Properties predicted by machine learning for materials that may not exist (not calculations):

We ran ML-DFT-r2SCAN on orthorhombic La2NiPtSi4 in Amm2 and found that its unscreened Drude plasma frequency ħω_p is 4.02 eV.

When monoclinic Zr6VRh5 in Cm is calculated with ML-DFT-r2SCAN, the unscreened Drude plasma frequency ħω_p is 2.74 eV.

When RhNi12B6 in R-3m is calculated with ML-DFT-r2SCAN, the unscreened Drude plasma frequency ħω_p is 3.36 eV.

We ran ML-DFT-r2SCAN on hexagonal CaSc2Pt6 in P6/mmm and found that its unscreened Drude plasma frequency ħω_p is 4.17 eV.